Estimates, from a fitted model

Table. ML-estimated elastic constant C44 [GPa].
C0.95Cl3N0.05 | 4.0
Hf₂NdAlPt₂ [I4/mmm, no. 139] | 49
AlGe | 32
Li₂SnF₄ | 17
KCaF₃ | 21
Ba0.1Sr0.9O | 53
P21H8 | 9
Na₃Y₃S₂F₂₄ | 11